Machine-learning estimates, not calculations

| Formula | Functional | Work of separation [J/m^2] |
|---|---|---|
| cubic NaCl(110) grown on cubic Co3O4(110) | ML-predicted r2SCAN+rVV10 | 0.89 |
| orthorhombic LaAsTe(101) grown on rhombohedral CaGa2As2(11-20) | ML-predicted r2SCAN+rVV10 | 0.64 |